Properties predicted by machine learning for real and hypothetical materials (not simulated directly).

[ML-DFT (r2SCAN)] Y2O2(O2) (space group P3121, trigonal): static εr = 12.8
[ML-r2SCAN and r2SCAN+rVV10] BaY2Te3Se (space group Fddd): static εr = 14.6
[ML-DFT (r2SCAN)] Ni2SiO4 (nickel(II) orthosilicate) (space group R-3, rhombohedral): static εr = 7.9
[ML-r2SCAN, with HSE06's ε∞] LuAP perovskite: static εr = 15.8
[ML-r2SCAN and r2SCAN+rVV10] Pb4MgS5 (space group C2/m, monoclinic): static εr = 92
[ML-hybrid DFT (HSE06)] SInAlO4 (space group Cmcm, orthorhombic): static εr = 16.8
[ML-r2SCAN and r2SCAN+rVV10] Cs3NbSi2Se2S6 (space group P21): static εr = 7.0
[ML-r2SCAN and HSE06] AgPtRhO4 (space group P2/m): static εr = 8.7